Surrogate-model predictions

When Y on Hf's site next to interstitial Ni in HfO2 [Pca21] is calculated with estimated HSE06, the E$_{b}$ for Y$_{\mathrm{Hf}}$′ + Ni$_{\mathrm{i}}^{•}$ → (Y$_{\mathrm{Hf}}$-Ni$_{\mathrm{i}}$)$^{×}$ (isolated defects minus complex) is 0.35 eV. We ran ML-predicted HSE06 on the Mn–S complex (Mn$_{\mathrm{i}}$–S$_{\mathrm{C}}$) in 4H-CSi (remark: shallow levels aren't counted) and found that its (+/0) thermodynamic transition level above the valence band edge is 2.79 eV. When P diffusing interstitially in Ge [Fd-3m] (diamond-cubic, +3 charge state) is calculated with ML-predicted r²SCAN, the migration barrier is 1.19 eV. We ran ML-estimated HSE06 on the vacancy–S complex (V$_{\mathrm{N}}$–S$_{\mathrm{N}}$) in hexagonal GaN and found that its E$_{b}$ for S$_{\mathrm{N}}^{•}$ + V$_{\mathrm{N}}^{•}$ → (S$_{\mathrm{N}}$-V$_{\mathrm{N}}$)$^{••}$ (isolated defects minus complex) is -0.25 eV. We ran ML-estimated HSE06 on the Ti–La complex (Ti$_{\mathrm{Si}}$–La$_{\mathrm{Zr}}$) in O$_{4}$SiZr [I4$_{1}$/amd] and found that its E$_{b}$ for La$_{\mathrm{Zr}}$′ + Ti$_{\mathrm{Si}}$′ → (La$_{\mathrm{Zr}}$-Ti$_{\mathrm{Si}}$)′′ (isolated defects minus complex) is -0.16 eV. When Re on Zr's site next to a vacancy of O in monoclinic ZrO2 [P21/c] is calculated with ML-estimated HSE06, the E$_{b}$ for Re$_{\mathrm{Zr}}^{•••}$ + V$_{\mathrm{O}}^{••}$ → (Re$_{\mathrm{Zr}}$-V$_{\mathrm{O}}$)$^{•••••}$ (isolated defects minus complex) is -1 eV. We ran estimated HSE06 on the vacancy–S complex (V$_{\mathrm{Al}}$–S$_{\mathrm{O}}$) in alpha-Al$_{2}$O$_{3}$ [R-3c] (remark: shallow levels aren't counted) and found that its (5+/4+) thermodynamic transition level above the valence band edge is 0.08 eV. When the Sc–Ag complex (Sc$_{\mathrm{Zr}}$–Ag$_{\mathrm{Zr}}$) in HfO$_{4}$Zr [Pc] (atomically ordered alloy) is calculated with surrogate HSE06, the E$_{b}$ for Ag$_{\mathrm{Zr}}^{•}$ + Sc$_{\mathrm{Zr}}^{×}$ → (Ag$_{\mathrm{Zr}}$-Sc$_{\mathrm{Zr}}$)$^{•}$ (isolated defects minus complex) is 0.8 eV.